A fitted model's guesses for materials that may not exist (not calculations):

Compound	Symmetry	Theory	Remark	Result
Sc5Ga2O2	Cmce, no. 64	ML-r²SCAN	-	shear modulus 55 GPa
SrTa6O16	Cm, no. 8	ML-r2SCANh	without LO-TO splitting	highest optical phonon frequency at Γ 960 cm^-1
InAlSb (In content 25%)/AlGaSb (Al content 81.25%) heterostructure, (001) orientation, at the in-plane lattice constant of GaSb	-	ML-HSE06+SOC	this method failed a lab check	conduction-band edge of Al0.8125Ga0.1875Sb above that of In0.25Al0.75Sb 0.01 eV
Al4Se3(011) surface	Pnnm, no. 58	ML-r2SCAN+rVV10	-	E_vac − E_VBM 4.68 eV
Cs4Sc3O6	P-31m	ML-r²SCAN	-	bulk modulus 28.9 GPa
CaAsRh3OSe6	P-1, no. 2	ML-r²SCAN	-	ion-clamped dielectric constant 15.5
Nb2O5(010) surface	Pmmn, no. 59	ML-r²SCAN	-	surface energy per unit area 0.69 J/m²
Ca4Ir9B2	P-3m1, no. 164	ML-r2SCAN+rVV10	-	estimated E_gap 0.00 eV